Crystal & Space group & Method & Result \\
\hline
Sr$_{6}$La$_{2}$ScPa$_{3}$As$_{12}$ & P2/m & ML-r²SCAN+rVV10 & electron effective mass 0.6 m_e \\
Y$_{2}$Rh$_{2}$Zn (112) & Immm & ML-DFT (r2SCAN) & workfunction 3.5 eV \\